A fitted model's guesses for known or invented materials (not calculations)

ML-HSE06 + spin-orbit coupling run on CdS0.25Se0.75/In0.9375Ga0.0625P on In0.5625Al0.4375As(110) (remark: this method failed a lab check) finished: conduction band discontinuity ΔEc (positive if higher in In0.9375Ga0.0625P) = 0.2 eV
ML-HSE06 + spin-orbit coupling run on In0.1875Ga0.8125As0.25Sb0.75/In0.1875Al0.375Ga0.4375As, coherently strained to (001)-oriented In0.5Al0.5As (remark: this method failed a lab check) finished: valence band discontinuity ΔEv (positive if higher in In0.1875Ga0.8125As0.25Sb0.75) = 0.8 eV